# A fitted model's guesses

## C2H3AgN4 (space group C2/c), neutral vacant H site (Va_H), H-rich
ML-r2SCAN results
E_f: 1.73 eV

## SrNiGe (space group P213)
ML-r2SCAN results
bulk modulus B0: 70 GPa

## Ta6Sc5 (space group C2/m), (20-1) face
ML-r²SCAN+rVV10 results
surface energy: 1.89 J/m^2

## α-magnesium orthogermanate, In substitutional on Ge (In_Ge)
an ML model of the study of a defect (r²SCAN, against HSE06's band edges, with one trapped carrier's self-interaction removed) results
remark: further charges may be stable
defect formation enthalpy at mid-gap EF under the growth conditions most favourable to the defect: 2.36 eV

## Ba2ZrO4(001)/OsSi(100), lattice match 2
ML-r²SCAN+rVV10 results
remark: this method failed a lab check
work of separation: 1.71 J/m^2

## SrLaAuS3 (space group Cmcm)
ML-r2SCAN results
electron effective mass m*: 0.56 m₀

## Sc12In5MoN12 (space group C2/m)
ML-r2SCAN results
plasma energy ħω_p (r2SCAN): 2.46 eV

## CuAu6Ge (space group I4/mmm)
ML-r2SCAN results
bulk modulus B0: 138 GPa